Estimates for ideal, clean interfaces

With ML-estimated r2SCAN+rVV10, we obtain for hexagonal Nb2GaC(0001)/tetragonal CaHI(001) (remark: this method failed a lab check: work of separation) a work of separation of 0.41 J/m².

With ML-estimated r2SCAN+rVV10, we obtain for cubic BaO(100)/cubic CsH(100) a work of separation of 0.25 J/m².

With ML-estimated r2SCAN+rVV10, we obtain for Fd-3m LiZn(111) on Pm-3n W(111) a work of separation of 3.39 J/m².

With ML-estimated r2SCAN+rVV10, we obtain for hexagonal LaZn5(0001)/tetragonal SnO(001) (remark: this method failed a lab check: work of separation) a work of separation of 0.66 J/m².

With ML-estimated r2SCAN+rVV10, we obtain for orthorhombic MoP2(010)/B2 TiRe(110) a work of separation of 3.6 J/m².

With ML-estimated r2SCAN+rVV10, we obtain for Immm CsS(010) on I-42d SiO2(101) a work of separation of 1.74 J/m².

Calculations on tetragonal YPO4(110)/orthorhombic SiSe2(100) with ML-estimated r2SCAN+rVV10 yield a work of separation of 0.24 J/m².

With ML-estimated r2SCAN+rVV10, we obtain for fcc Pb(100)/orthorhombic HfSi(210) a work of separation of 1.32 J/m².

Calculations on Fm-3m Pd(100) on Cmcm HfGe2(001) with ML-estimated r2SCAN+rVV10 yield a work of separation of 4.02 J/m².

With ML-estimated r2SCAN+rVV10, we obtain for hexagonal VP(10-10)/cubic Pd3Sn(110) a work of separation of 2.91 J/m².

With ML-estimated r2SCAN+rVV10, we obtain for Ru(0001) on top of Sr-terminated SrMoO3(001) (remark: this method has passed no lab check, and failed one on pairs that react) a work of separation of 1.41 J/m².

Calculations on bcc Nb(110)/CsCl-type PrHg(100) with ML-estimated r2SCAN+rVV10 yield a work of separation of 2.68 J/m².

Calculations on tetragonal FePt(001)/orthorhombic NiGe(011) with ML-estimated r2SCAN+rVV10 yield a work of separation of 3.06 J/m².

With ML-estimated r2SCAN+rVV10, we obtain for cubic TmAu(110)/SiO2(101) (I-42d) (remark: this method failed a lab check: work of separation) a work of separation of 2.74 J/m².

With ML-estimated r2SCAN+rVV10, we obtain for fcc Al(100)/hexagonal ZrNi3(10-10) a work of separation of 4.01 J/m².

Calculations on Cmcm YGe3(010) on R-3m NaHoS2(10-14) with ML-estimated r2SCAN+rVV10 (remark: this method failed a lab check: work of separation) yield a work of separation of 1.52 J/m².

With ML-estimated r2SCAN+rVV10, we obtain for cubic LaZn(110)/B2 TiRe(100) a work of separation of 3.85 J/m².

Calculations on orthorhombic PtGe2(010)/orthorhombic PdGe(011) with ML-estimated r2SCAN+rVV10 yield a work of separation of 2.1 J/m².

With ML-estimated r2SCAN+rVV10, we obtain for orthorhombic CrB(010)/trigonal Ag2F(10-10) a work of separation of 2.95 J/m².

With ML-estimated r2SCAN+rVV10, we obtain for P21/m MoTe2(001) on P6/mmm BaAg5(11-21) a work of separation of 0.88 J/m².

Calculations on WC-type MoP(10-10)/hexagonal BeO(11-20) with ML-estimated r2SCAN+rVV10 (remark: this method failed a lab check: work of separation) yield a work of separation of 0.46 J/m².

With ML-estimated r2SCAN+rVV10, we obtain for Fm-3m Pd(100) on Pm-3n Nb3Ge(100) a work of separation of 5.16 J/m².

With ML-estimated r2SCAN+rVV10, we obtain for I4/mmm Hf3Te2(001) on Pnma Ni2Ge(100) a work of separation of 1.08 J/m².

Calculations on tetragonal ZnGa2S4(100)/α-B6O(01-12) with ML-estimated r2SCAN+rVV10 yield a work of separation of 1.74 J/m².

With ML-estimated r2SCAN+rVV10, we obtain for hexagonal Nb4AlC3(0001)/CsCl-type NdZn(100) a work of separation of 3.38 J/m².

Calculations on tetragonal Pt3Ge(112)/tetragonal HgCdTe2(100) [zincblende (110)] with ML-estimated r2SCAN+rVV10 (remark: this method failed a lab check: work of separation) yield a work of separation of 1.45 J/m².

With ML-estimated r2SCAN+rVV10, we obtain for Cu(111) on WB(110) (α-MoB structure) (remark: this method has passed no lab check, and failed one on pairs that react) a work of separation of 3.44 J/m².

Calculations on hexagonal ZrNi3(0001)/rhombohedral Bi2Se3(0001) with ML-estimated r2SCAN+rVV10 (remark: this method failed a lab check: work of separation) yield a work of separation of 1.94 J/m².

With ML-estimated r2SCAN+rVV10, we obtain for tetragonal Hf3Te2(001)/CsCl-type TbZn(100) a work of separation of 1.84 J/m².

With ML-estimated r2SCAN+rVV10, we obtain for Pm-3m ScPd3(110) on Cmcm ScSi(010) a work of separation of 3.89 J/m².

Calculations on trigonal SiTe2(0001)/cubic Nb3Pt(111) with ML-estimated r2SCAN+rVV10 yield a work of separation of 3.26 J/m².

Calculations on rhombohedral PdCoO2(01-15)/hexagonal AuSn(10-10) with ML-estimated r2SCAN+rVV10 yield a work of separation of 2.01 J/m².